ML-r2SCAN+rVV10 predicts that rhombohedral ordered Sr0.5Ca0.5Se (R-3m, #166) has a shear modulus μ of 33.4 GPa.
ML-r²SCAN predicts that the (10-11) surface of rhombohedral HfMg2B6 (R-3m, #166) has a workfunction of 3.86 eV.